* zirconium molybdenum nitride (Zr3MoN6) in P-1, No. 2, (010) facet: an ML model of the study of adsorption in HSE06+D4 (starting from r²SCAN's structures) NH3 adsorption energy (HSE06+D4) -1.20 eV
* sodium indium molybdenum oxide (NaInMo2O8) in P2/c, No. 13, (010) facet: ML-DFT-r2SCAN E_vac − E_VBM 7.47 eV
* LaRu2P2 in I4/mmm, (001) surface: ML-DFT-r2SCAN surface energy per unit area 1.03 J m-2
* barium strontium yttrium sulfide (BaSrY2S5) in Pnnm, No. 58: ML-G0W0 with spin-orbit coupling predicted energy band gap 3.09 eV
* nickel vanadium oxide (Ni3V2O8) in Cmce, No. 64: ML-DFT-HSE06 clamped-ion dielectric permittivity ε(∞) 4.62
* Pd3F4Ga in Pmmm, No. 47, (001) facet: ML-RPBE N adsorption energy (RPBE) 2.24 eV
* Sr-Co-Tl compound Sr6CoTl3 in P21/m, No. 11: ML-DFT-r2SCAN plasma energy 1.31 eV
* Sm2Ni3Si5 in Ibam, (010) surface: ML-DFT-r2SCAN r²SCAN ΔE_ads(H) -0.36 eV
* ThNi5 in P6/mmm, neutral Th vacancy, Th-rich: ML-DFT-r2SCAN energy of formation 5.50 eV
* Sc2GeO4 in R-3m, No. 166: ML-r²SCANh low-frequency dielectric constant 35.0
* Ta-Hf-Zn compound TaHfZn in P4/nmm, No. 129, (001) facet: ML-DFT-r2SCAN WF 4.19 eV
* Al(111) on W-ended W2B(001) (CuAl2 structure): ML-r²SCAN+rVV10 (remark: this method failed a lab check) ideal work of separation (W_sep) 4.16 J m-2
* BaGa2Si2O8 in C2/c, No. 15, B replacing Si, in the growth environment that most promotes this defect: ML-r²SCAN with HSE06 band edges (remark: further charges may be stable) defect formation energy E^f for a mid-gap Fermi level 1.17 eV
* a-(In2O3)0.379(ZnO)0.372(SiO2)0.248: ML-r²SCAN+rVV10 (remark: a learned potential made the glass) elastic modulus (E) 97 GPa
* AuSn2Bi in R-3m: ML-DFT-HSE06 predicted energy band gap 0.00 eV
* Cs2Be3Ge2B2S10 in P-3, No. 147, (10-10) facet: ML-r²SCAN+rVV10 surface energy per unit area 0.41 J m-2
* hexagonal Pd2Si(0001) contact to trigonal BaMg2Bi2(0001): ML-r²SCAN+rVV10 with HSE06 band edges (remark: this method failed a lab check) electron Schottky barrier 0.52 eV
* Pd-Bi compound PdBi in Cmcm, No. 63, (001) facet: ML-r²SCAN+rVV10 WF 4.35 eV
* Tl(0001) on CaSnO3(001) (orthorhombic perovskite structure): ML-r²SCAN+rVV10 (remark: this method failed a lab check) ideal work of separation (W_sep) 0.77 J m-2
* amorphous Mo43Al35Zr22 oxynitride with 22% N: ML-r²SCAN+rVV10 (remark: a learned potential made the glass) material density 4.97 g/cc
* Ga2SeS2 in I41md, No. 109, (100) facet: ML-DFT-r2SCAN surface energy per unit area 0.54 J m-2
* a-Sr0.47Te0.33Ta0.2O1.226N0.269: ML-DFT-r2SCAN (remark: a learned potential made the glass) predicted Eg including tail states 2.66 eV
* Cu2GeTe2S in Cmc21, No. 36, (110) facet: ML-DFT-r2SCAN WF 5.08 eV
* barium gallium aluminum sulfide (BaGaAlS4) in P4/nbm, No. 125, neutral Al vacancy, Al-rich growth conditions: ML-r²SCAN+rVV10 energy of formation 6.59 eV